crystal, space group, functional, ρ × λ (best axis) [×10⁻¹⁶ Ω m²]
Au4O5, "I4/m, No. 87", ML-r2SCAN, 16.9
TlPd2Cl8, P2/m, ML-r2SCAN+rVV10, 23.4
Sr2PdZn2, C2/c, ML-r2SCAN, 17.8
NiCo2Pd8, "C2/m, No. 12", ML-r2SCAN, 10.7
Ba2La4Si3Ag18B3, "P42/mnm, No. 136", ML-r2SCAN, 22.7
plutonium monosulphide, "P21/m, No. 11", ML-r2SCAN+rVV10, 48.2
Y6Al2O, "P21/c, No. 14", ML-r2SCAN, 43.3
RhAgAu2, "P4/mmm, No. 123", ML-r2SCAN, 10.3
La2CuPt4Sb3, "P-4m2, No. 115", ML-r2SCAN, 16.6
Sr3Mg5Ga11Pd6, "Cmcm, No. 63", ML-r2SCAN, 17.1
Ga3SiBi, "I4/mcm, No. 140", ML-r2SCAN, 13.7
Cr2CoO, "I4/mmm, No. 139", ML-r2SCAN, 15.6
Ba2AlIrMg2, "Pmmm, No. 47", ML-r2SCAN, 19.7
Y2InSn, "P21/m, No. 11", ML-r2SCAN, 10.6
CaLaZn4AgPd, "P3m1, No. 156", ML-r2SCAN, 12.9
OsAu2Sn6, "P-31m, No. 162", ML-r2SCAN, 15.2
Y2Rh2Al, "Immm, No. 71", ML-r2SCAN, 11.0
La8Al7GaSi8Pt16, "P4/nmm, No. 129", ML-r2SCAN, 12.6
CoRhGa2, P4/mmm, ML-r2SCAN, 14.4
HfPt7Si2, I4/mmm, ML-r2SCAN, 17.6
La3B5, "Cmcm, No. 63", ML-r2SCAN, 18.9
TiPdCu, "Pnma, No. 62", ML-r2SCAN, 13.0
La2NiPt3Sn4, "P-4m2, No. 115", ML-r2SCAN, 12.1
Li4LaHf2Zr, "P4/n, No. 85", ML-r2SCAN, 17.2